Surrogate-model predictions

Q: What does ML-predicted DFT-r2SCAN give for interstitial zirconium diffusion in bixbyite Sc2O3 (charge state +2)?
A: The migration barrier is 2.2 eV.

Q: What does ML-DFT-r2SCAN give for Ta migration by the interstitial mechanism in AlAs (F-43m) (zinc-blende, charge 0)?
A: The migration barrier is 1.88 eV.

Task: estimate the ML-predicted DFT-r2SCAN result for interstitial silicon diffusion in zinc-blende ZnS (charge state +4).
Answer: migration barrier 2.14 eV

Q: What does ML-predicted DFT-r2SCAN give for interstitial calcium diffusion in ordered ferroelectric HfZrO4 (charge state +2)?
A: The migration barrier is 2.11 eV.

Q: What does surrogate DFT-r2SCAN give for Zr migration by the interstitial mechanism in YF3 (Pnma) (orthorhombic, charge +4)?
A: The migration barrier is 2.32 eV.

Task: estimate the ML-predicted DFT-r2SCAN result for interstitial ruthenium diffusion in zinc-blende BAs (charge state +1).
Answer: migration barrier 1.88 eV

Task: estimate the surrogate DFT-HSE06 result for interstitial platinum diffusion in zinc-blende ZnTe (charge state +2).
Answer: migration barrier 0.89 eV

Q: What does estimated DFT-r2SCAN give for interstitial cobalt diffusion in 3C-SiC (charge state +1)?
A: The migration barrier is 2.76 eV.

Task: estimate the ML-predicted DFT-HSE06 result for interstitial gold diffusion in rhombohedral LiTaO3 (charge state -1).
Answer: migration barrier 1.25 eV

Q: What does estimated DFT-r2SCAN give for interstitial selenium diffusion in zircon-type HfSiO4 (charge state +2)?
A: The migration barrier is 1.06 eV.

Task: estimate the ML-DFT-r2SCAN result for interstitial phosphorus diffusion in rock-salt MgO (charge state +5).
Answer: migration barrier 3.22 eV

Task: estimate the surrogate DFT-r2SCAN result for B migration by the vacancy mechanism in Y2O3 (Ia-3) (bixbyite, on Y's site, paired with a vacancy of Y, charge -3).
Answer: migration barrier 2.06 eV

Task: estimate the surrogate DFT-r2SCAN result for interstitial tungsten diffusion in bulk 2H-MoS2 (charge state +4).
Answer: migration barrier 1.4 eV

Task: estimate the ML-DFT-HSE06 result for interstitial tungsten diffusion in diamond-cubic Si (charge state +1).
Answer: migration barrier 1.88 eV

Q: What does ML-estimated DFT-r2SCAN give for hafnium-vacancy-assisted migration of hafnium-site beryllium in monoclinic HfO2 (charge state -6)?
A: The migration barrier is 1.96 eV.

Task: estimate the ML-DFT-r2SCAN result for interstitial beryllium diffusion in fluorite-type CaF2 (charge state +2).
Answer: migration barrier 0.97 eV

Task: estimate the estimated DFT-r2SCAN result for interstitial arsenic diffusion in zinc-blende ZnSe (charge state +1).
Answer: migration barrier 0.64 eV

Q: What does estimated DFT-r2SCAN give for P migration by the vacancy mechanism in Al2O3 (R-3c) (corundum, on O's site, paired with a vacancy of O, charge 0)?
A: The migration barrier is 3.72 eV.

Task: estimate the ML-estimated DFT-r2SCAN result for interstitial palladium diffusion in rhombohedral LaAlO3 (charge state +1).
Answer: migration barrier 1.72 eV

Q: What does ML-estimated DFT-r2SCAN give for oxygen-vacancy-assisted migration of oxygen-site selenium in monoclinic ZrO2 (charge state 0)?
A: The migration barrier is 2.75 eV.

Task: estimate the surrogate DFT-r2SCAN result for Cr migration by the interstitial mechanism in BN (F-43m) (zinc-blende, charge +1).
Answer: migration barrier 1.92 eV

Q: What does ML-DFT-HSE06 give for C migration by the interstitial mechanism in GeO2 (P42/mnm) (rutile, charge -2)?
A: The migration barrier is 1.72 eV.

Q: What does ML-predicted DFT-HSE06 give for interstitial fluorine diffusion in zinc-blende GaSb (charge state -1)?
A: The migration barrier is 0.92 eV.

Task: estimate the ML-DFT-r2SCAN result for phosphorus-vacancy-assisted migration of phosphorus-site oxygen in zinc-blende GaP (charge state 0).
Answer: migration barrier 2.75 eV